Estimates, from a fitted model

Table. ML-estimated forbidden gap [eV].
Ho$_6$Mg$_{0.95}$Cd$_{0.05}$Sn$_2$Se$_{14}$ 1.53
Cd$_{0.85}$Mg$_{0.15}$Te 1.78
NaCrO0.2S1.8 [R-3m] 1.63
GaHo$_4$SbO$_9$ [Aea2] 4.02
Ag$_{1.49}$Cu$_{0.51}$SrGeS$_4$ 2.05
BaTi0.81Zr0.19O3 3.28
W$_4$CuSr$_2$Se$_6$S$_6$ 1.08
GaCaClO$_2$ 4.82